Machine-learning estimates for known or invented materials (not simulated directly).

[ML-r2SCAN with HSE06 band edges] ZrRu/zinc oxide (0001̄) interface (remark: this method failed a lab check): electron Schottky barrier = 0.19 eV
[ML-DFT (r2SCAN)] Ba4Rb2N [I41/amd]: estimated band gap = 0.00 eV
[ML-r2SCAN+rVV10] amorphous SiGeBaOx (Si:Ge:Ba = 85:8:7) (remark: a learned potential made the glass): mass density ρm = 2.63 g/cm³
[ML-DFT (r2SCAN)] Er8Ti5AlSb9 [P63/mcm]: E_form = -0.93 eV per atom
[ML-hybrid DFT (HSE06)] amorphous La54Si39Ti7 oxynitride with 8% N (remark: a learned potential made the glass): estimated Eg (with band tails) = 4.51 eV
[ML-r2SCAN+rVV10] NaReSiO6 [Pc]: isotope-pure κph at T = 300 K, averaged over directions (BTE, r2SCAN) = 1.84 W/mK
[ML-DFT (r2SCAN)] PdSn₄/SiGe(001) interface: specific interface energy γi = 0.65 J/m^2
[ML-HSE06 + spin-orbit coupling] junction between Si₁₋ₓGeₓ (x = 0.0625) and silicon on Si₀.₇₅Ge₀.₂₅(110) (remark: this method failed a lab check): valence band offset (Si₀.₉₃₇₅Ge₀.₀₆₂₅ relative to Si) = 0.03 eV
[ML-DFT (r2SCAN)] Zn₃(NdO₃)₂ [Pnnm], (101) slab (remark: 4f levels left out): IP = 5.14 eV
[an ML model of a calculation of effective masses (r2SCAN on HSE06's structure, without spin-orbit coupling)] Ga₄GeC₄ [P6₃mc]: mean hole effective mass mh* = 1.16 m_e
[ML-r2SCAN+rVV10] SrYAgTe₃ [Cmcm], (130) slab: IP = 4.55 eV
[ML-hybrid DFT (HSE06)] Ag2HfGeO5 [P3m1]: clamped-ion dielectric permittivity ε(∞) = 4.13
[ML-r2SCAN+rVV10 with HSE06 band edges] cubic barium stannate (100)/monoclinic Ag₂SiS₃(001) interface: valence band offset (BaSnO₃ relative to Ag₂SiS₃) = -1.09 eV
[ML-hybrid DFT (HSE06)] PbGdBi₃Ge₃O₁₃ [P2₁]: estimated band gap = 4.30 eV
[ML-r2SCAN+rVV10 with HSE06 band edges] Fddd RuAl2(111) on P4mm BaTiO3(110): valence band offset (RuAl₂ relative to BaTiO₃) = 3.62 eV
[ML-DFT (r2SCAN)] K₂RuO₃(OH)₂ [P2₁2₁2₁]: bulk elastic modulus = 25.6 GPa
[ML-RPBE] Pd3Ti2 [R32], (10-14) surface: DFT-RPBE OH adsorption energy = -1.60 eV
[ML-HSE06 + spin-orbit coupling] junction between GaAs₁₋ₓPₓ (x = 0.125) and In₀.₃₇₅Al₀.₀₆₂₅Ga₀.₅₆₂₅P on GaP(001) (remark: this method failed a lab check): conduction band offset (In₀.₃₇₅Al₀.₀₆₂₅Ga₀.₅₆₂₅P relative to GaAs₀.₈₇₅P₀.₁₂₅) = -0.09 eV
[ML-DFT (r2SCAN)] amorphous Co57Fe38W5 (remark: a learned potential made the glass): mass density ρm = 9.15 g/cm³
[ML-DFT (r2SCAN)] Mg₂P₂O₇ (magnesium pyrophosphate) [C2]: bulk elastic modulus = 100 GPa
[ML-r2SCAN+rVV10] amorphous La–As–Sb–Se (16 at.% La, 12 at.% As, 27 at.% Sb and 45 at.% Se) (remark: a learned potential made the glass): mass density ρm = 5.54 g/cm³
[ML-GW (G0W0 from r2SCAN)] LaSc₃Ir₄O₁₂ [P1]: estimated band gap = 2.71 eV
[ML-DFT (r2SCAN)] amorphous Fe–Al–Si (10 at.% Fe, 9 at.% Al and 81 at.% Si) (remark: a learned potential made the glass; the modulus is about 15% above a fully relaxed glass's): Young's modulus E = 112 GPa
[ML-DFT (r2SCAN)] Li2CuP [P63/mmc]: ωp = 2.26 eV
[ML-DFT (r2SCAN)] SrY₅In₃ [P6₃/mcm], (101̄2) slab: surface energy γ = 0.96 J/m^2
[ML-DFT (r2SCAN)] BaRa₃Lu₂Ti₄O₁₂F₆ [P1̄]: estimated band gap = 3.06 eV
[ML-DFT (r2SCAN)] amorphous SiO2/HfO2 with an oxide layer of 75% Cs and 25% Sr (remark: a learned potential made the glass; this method failed a lab check; the HfO2 is largely crystalline): threshold-voltage change (ΔVTH) = -2.056 V
[ML-hybrid DFT (HSE06)] Ba2H3Br [P-3m1], (10-10) surface, from the bulk band edges: IP = 4.60 eV
[ML-r2SCAN+rVV10] cubic ruthenium aluminide (110) on fluorite-type PtIn₂(111) (remark: this method failed a lab check): work of separation W_sep = 2.43 J/m^2
[ML-DFT (r2SCAN)] crystalline TaWN₂ gate electrode on a-HfO₂, with 4.5 interfacial O atoms per nm² (remark: a learned potential made the glass): unrelaxed interfacial separation energy per unit area = 4.40 J/m^2
[ML-r2SCAN+rVV10 with HSE06 band edges] chromium(110) deposited on Sr-ended strontium zirconate (010): electron Schottky barrier = 1.29 eV
[ML-r2SCAN with HSE06 band edges] AgAlS₂ (silver aluminum sulfide) [Pna2₁], Ag antisite on the Al site, growth conditions most conducive to defect formation (remark: further charges may be stable): formation energy (EF = Eg/2) = 0.90 eV